{"formula": "Ag2 N2 Se1 Te1 Th2", "sg": "P4/nmm", "xc": "ML-HSE", "estimated band gap [eV]": 1.49}
{"formula": "Mg3SiO8", "sg": "Cmmm", "xc": "ML-G0W0 with spin-orbit coupling", "estimated band gap [eV]": 7.11}